Estimates from a network trained on simulations for materials that may not exist

Hf4Al2V2Ge2Pt5 (space group P-3m1) by ML-r2SCAN meta-GGA → αV/3 at 300 K 7.5 ×10⁻⁶ K⁻¹